Ti (0001) coating on NaTaO3 (001) (orthorhombic perovskite type)
functional: ML-r2SCAN+rVV10 with HSE06 band edges
electron barrier height: 0.0 eV

(100) CmP surface (Fm-3m)
functional: an ML model of the study of adsorption in HSE06 (starting from r2SCAN+rVV10's structures)
energy of sulfur adsorption with the Heyd–Scuseria–Ernzerhof (HSE06) functional: -0.6 eV

OsSc2Zn3 (R-3m)
functional: ML-r2SCAN
ħω_p: 4.3 eV

a-Te82Si14Ga4
functional: an ML model of a learned potential
mass density ρm: 5.1 g/cm^3